Estimates, from a fitted model

Columns: ML-estimated polycrystalline bulk modulus [gigapascals]; ML-estimated mean atomic volume [Å³/atom]; ML-estimated melting point [K]; ML-estimated Debye temperature Θ_D [K]; ML-estimated polycrystalline shear modulus [GPa]
TiFeMo, 201 14.25 1800 431 82
V₂SiMo₅, 249 14.46 2400 492 122
Pb₅CrS₈, 35.5 24.7 1100 169 16.3
La₃RbSe₃F₄, 57 22.1 1600 267 31.4
La₀.₉W₀.₁, 30.1 35.1 1100 140 15.4
EuCo₀.₀₇Ni₁.₉₃As₂, 71 16.80 1500 229 38.0
BaCdC₂N₄, 56 15.56 1200 265 20.3
Al₄GeTe₄, 33.4 29.0 1100 231 19.6
Nb₃P₇, 167 15.64 1800 568 109
La0.6Ce0.4P2, 71 22.1 1700 329 42.6
ZnNa₂S₂ [#164], 35.1 21.2 1200 312 18.2
Bi₀.₃₇Sb₀.₆₃, 38.3 32.3 740 164 18.3
In₀.₅₃₉Nb₃Te₃.₈₈O₀.₁₂, 74 24.5 1600 210 35.5
SrRuGe₃O₉, 86 13.78 1600 388 36.7
BaI₂O₈, 40.0 15.58 840 249 20.4
Ti₀.₈₇V₀.₁₃, 104 17.09 1600 332 39.1
LaFeAsO₀.₉₉F₀.₀₁, 87 17.71 1800 318 44.4
Ag₂ZnC₄O₄ [#180], 36.2 15.14 810 240 14.2
Rh₂FeAl, 212 13.37 1800 373 81
Na3SrSm3S7, 45.5 24.1 1700 292 28.7
Sb2Fe7O13, 172 10.96 1700 491 64
Er3Cu6Pt10, 180 16.03 1800 281 70
FeSe₀.₉₆S₀.₀₄ [#129], 30.8 19.50 1200 205 19.1
AlTm₂Sb₂, 66 25.8 1800 243 38.6